Rough figures, taken from calculations and perturbed at random

β-Ga2O3, Al–Sn complex (AlGa–SnGa) by approximate HSE06 → pair binding energy (neutral defects, energy cost of separating the pair) -0.29 eV
monoclinic HfO2 [P2_1/c], Ti–N complex (Ti_Hf–N_i) by approximate HSE06 (remark: Ti_Hf–N_i can rearrange into a lower defect; N_i can rearrange into a lower defect) → pair binding energy ((Ti_Hf–N_i)^{3+} formed from Ti_Hf^{0} + N_i^{3+}, energy cost of separating the pair) 0.77 eV
m-ZrO2, Y–H complex (Y_Zr–H_i) by approximate HSE06 → pair binding energy (Fermi level in the middle of the gap, energy cost of separating the pair) 0.5 eV
tungstenite (WS2) [P6_3/mmc], Cl–Mo complex (ClS–MoW) by approximate HSE06 → pair binding energy (neutral defects, energy cost of separating the pair) 0.16 eV